These calculated values have been blurred a little, so none is exact

The nearest-neighbour pair of La substituting for Hf and the C-on-O substitution in monoclinic HfO2 (P21/c) was studied in approximate HSE06, where its binding energy (positive if they attract) (C_O(+1) + La_Hf(-1) → C_O–La_Hf(0)) equals 0.99 eV.